These calculated values have been blurred a little, so none is exact

α-Al2O3, Zr on the Al site paired with a Al vacancy, q = -2
functional: approximate HSE06
migration barrier (in all three dimensions): 2.81 eV

polar orthorhombic HfO2, H_int^-1
functional: approximate HSE06
migration barrier (along [1 0 0]): 1.32 eV